{"compound": "tetragonal Be2CdHg2S5", "space_group": "I-4m2, #119", "method": "ML-r2SCAN", "effective mass of a hole (m*_h) [mₑ]": 0.9}
{"compound": "NbFeB", "space_group": "Pnma", "system": "neutral Nb vacancy, Nb-rich", "method": "ML-r2SCAN", "ΔE_f [eV]": 4.3}